Estimated by a model fitted to DFT

According to ML-HSE06, the first-neighbour pair formed by P substituting for S and Li occupying one Mo site in bulk 2H-MoS2 (remark: shallow levels aren't counted) has a ε(-1/-2) referenced to the valence band edge of 0.79 eV.
At the ML-HSE06 level, a complex of B on the Si sublattice and the O interstitial at nearest-neighbour separation in alpha-quartz SiO2 [P3221] (remark: shallow levels aren't counted) shows a +1/0 level below the conduction band minimum of 6.55 eV.